Within ML-r²SCAN+rVV10, the NbC(100)/WSi₂N₄ monolayer contact is found to have an energy per unit area to separate the interface into unrelaxed slabs of 0.43 J m⁻².
Within ML-DFT-r2SCAN, the (110) surface of Na2AgO2 (Immm) is found to have an IP of 3.70 eV.
The (302) surface of Sr₈HfSi₂O₁₄ (#5) was studied in ML-DFT-r2SCAN, where its surface energy equals 1.05 J m⁻².
A single gold impurity atom in bcc wolfram was studied in ML-DFT-r2SCAN, where its solution enthalpy referenced to the pure solute element equals 2.01 eV.
BaPdTc₄ (#63) was studied in ML-DFT-r2SCAN, where its G equals 36.6 GPa.
Hg₂Sb₃I (#15) was studied in ML-r²SCAN+rVV10, where its hole effective mass m_p* equals 0.58 mₑ.
The (111) surface of FeScO3 (C2/c) was studied in ML-DFT-r2SCAN, where its IP equals 5.71 eV.
Within ML-r²SCAN+rVV10, a neutral Sb vacancy in BiAl4Sb5 (Imm2) (Sb-rich) is found to have an E_f of 2.56 eV.
AgSn2Pd3Se4S8 (P1) was studied in ML-r²SCAN+rVV10, where its estimated E_g equals 0.00 eV.
largely disordered CdTc deposited on HfO₂ was studied in ML-DFT-r2SCAN (remark: a learned potential made the glass), where its work per unit area to separate the interface without relaxation equals 1.16 J m⁻².
Within ML-DFT-r2SCAN, CaAl₃SbO₈ (#166) is found to have a formation energy of -2.82 eV atom⁻¹.
Ta₃B₂(100) grown on TaO₂(100) was studied in ML-r²SCAN+rVV10 (remark: this method failed a lab check), where its work of separation W_sep equals 3.00 J m⁻².
Within ML-DFT-r2SCAN, amorphous Ta₀.₉₇Sc₀.₀₃O₂.₄₇ (remark: a learned potential made the glass) is found to have an ε(0) of 19.1.
CrPt₃ on a BeTe(001) substrate was studied in ML-DFT-r2SCAN, where its interface energy equals 0.66 J m⁻².
Within ML-RPBE, the (001) surface of La3Mg2ScTe4S4 (Pmm2) is found to have a H₂O adsorption energy (RPBE) of -0.73 eV.
Nb₆AlBi (#200) was studied in ML-r²SCAN+rVV10, where its incompressibility equals 170 GPa.
Within ML-DFT-r2SCAN, the (211) surface of Y₇Ni₂Zn (#127) is found to have a surface energy of 1.14 J m⁻².
Y₃Si₅ON₉ (#57) was studied in ML-DFT-r2SCAN, where its formation energy equals -1.74 eV atom⁻¹.
PmCrW₂O₉ (#123) was studied in ML-r²SCAN+U, where its G equals 61 GPa.
Within ML-r²SCAN+rVV10 with HSE06 band edges, Li substituting for Hg (Li_Hg) in ordered Mg₀.₅Hg₀.₅Te (#122) (remark: further charges may be stable) is found to have a (−1/0) thermodynamic transition level above the valence band edge of 0.08 eV.
Within ML-r²SCAN+rVV10, RbTaTe₃W₅ (#139) is found to have a formation energy of -0.16 eV atom⁻¹.
Within ML-r²SCANh, ordered Ba₀.₂₅Ca₅.₇₅ZrO₈ (#65) is found to have an estimated E_g of 5.22 eV.
Within ML-DFT-HSE06, ordered Al₀.₇₅In₀.₁₂₅Ga₀.₁₂₅Sb (#215) is found to have an electronic part of the relative permittivity (ε_el) of 10.9.
FeTiB2O6 (C2/c) was studied in ML-r²SCAN+U, where its formation energy equals -2.62 eV atom⁻¹.